Estimated by a model fitted to DFT

Crystal  Theory  Remark  Work of separation [J/m²]
KPrS2(10-14) on top of RbTbS2(10-14)  ML-r2SCAN+rVV10  -  1.02
PdCu3(100) on top of OsP2(101)  ML-r2SCAN+rVV10  this method failed a lab check: work of separation  3.03
film of Co(0001) on La-terminated X1 oxyorthosilicate-structured La2SiO5(010)  ML-r2SCAN+rVV10  this method failed a lab check: a work of adhesion's change between two substrates  1.16
TiC(100) on top of PaN(111)  ML-r2SCAN+rVV10  -  3.48
P63mc MoN(10-10) on Pm-3m ScPt(111)  ML-r2SCAN+rVV10  -  2.89
film of Ti(0001) on fluorite-structured CeO2(110)  ML-r2SCAN+rVV10  this method failed a lab check: a work of adhesion's change between two substrates  3.68
hexagonal La(0001) on top of GaP(111)A  ML-r2SCAN+rVV10  this method failed a lab check: work of separation  2.47
P63/mmc Ti(10-10) on F-43m ScAuSn(100)  ML-r2SCAN+rVV10  this method failed a lab check: work of separation  3.25
ThRh3(110) on top of Zr5Si3(10-10)  ML-r2SCAN+rVV10  -  5.41
Cu(100) on top of ScF3(100)  ML-r2SCAN+rVV10  this method failed a lab check: work of separation  0.49
Pb(111) on top of CuAl2(101)  ML-r2SCAN+rVV10  -  1.4
CoGa3(001) on top of TiAl3(001)  ML-r2SCAN+rVV10  -  3.59